Machine-learning estimates, not calculations

{"compound": "Si-terminated Ti₃SiC₂(0001) covered by Cu₃Au(111)", "method": "ML-r²SCAN+rVV10", "remark": "this method has passed no lab check, and failed one on pairs that react", "work of separation (WoS) [J/m2]": 2.96}
{"compound": "Pm-3m YAg(111) on Pm-3m TiRu(100)", "method": "ML-r²SCAN+rVV10", "work of interfacial separation [J/m2]": 3.5}
{"compound": "hexagonal Mg(101̄1) grown on monoclinic Cu₂SiS₃(010)", "method": "ML-r²SCAN+rVV10", "remark": "this method failed a lab check: work of separation", "work of interfacial separation [J/m2]": 1.27}
{"compound": "rhombohedral B₁₃C₂(0001) grown on hexagonal AlN(112̄0)", "method": "ML-r²SCAN+rVV10", "remark": "this method failed a lab check: work of separation", "work of interfacial separation [J/m2]": 3.36}
{"compound": "P63/mmc Lu(10-10) on P21/m ZrS3(001)", "method": "ML-r²SCAN+rVV10", "remark": "this method failed a lab check: work of separation", "work of interfacial separation [J/m2]": 2.67}
{"compound": "rutile RuO₂(110) grown on tetragonal BiOCl(001)", "method": "ML-r²SCAN+rVV10", "remark": "this method failed a lab check: work of separation", "work of interfacial separation [J/m2]": 0.41}
{"compound": "C2/m Ni3Sn4(001) on I-4 Cu2ZnGeTe4(001)", "method": "ML-r²SCAN+rVV10", "remark": "this method failed a lab check: work of separation", "work of interfacial separation [J/m2]": 1.37}
{"compound": "Pm-3n Mo3Si(110) on P-4m2 AlGaAs2(100) [zincblende (110)]", "method": "ML-r²SCAN+rVV10", "remark": "this method failed a lab check: work of separation", "work of interfacial separation [J/m2]": 2.98}
{"compound": "P6/mmm YCu5(10-10) on P41212 SiO2(001)", "method": "ML-r²SCAN+rVV10", "remark": "this method failed a lab check: work of separation", "work of interfacial separation [J/m2]": 2.72}
{"compound": "cubic Laves phase PrPt₂(110) grown on α-CdP₂(100)", "method": "ML-r²SCAN+rVV10", "remark": "this method failed a lab check: work of separation", "work of interfacial separation [J/m2]": 1.87}
{"compound": "hexagonal LaGa₂(0001) grown on hexagonal TaSi₂(0001)", "method": "ML-r²SCAN+rVV10", "work of interfacial separation [J/m2]": 2.86}
{"compound": "cubic KZnF₃(100) grown on cubic Si(111)", "method": "ML-r²SCAN+rVV10", "work of interfacial separation [J/m2]": 1.09}
{"compound": "cubic BAs(100) grown on tetragonal RuIn₃(001)", "method": "ML-r²SCAN+rVV10", "work of interfacial separation [J/m2]": 1.77}
{"compound": "P63/mmc ZrNi3(10-11) on Fm-3m MgSe(100)", "method": "ML-r²SCAN+rVV10", "remark": "this method failed a lab check: work of separation", "work of interfacial separation [J/m2]": 1.73}
{"compound": "orthorhombic FeAl₃Si₂(110) grown on cubic SrPd₂(111)", "method": "ML-r²SCAN+rVV10", "work of interfacial separation [J/m2]": 2.17}
{"compound": "Fm-3m HfN(100) on F-43m GaN(110)", "method": "ML-r²SCAN+rVV10", "remark": "this method failed a lab check: work of separation", "work of interfacial separation [J/m2]": 2.7}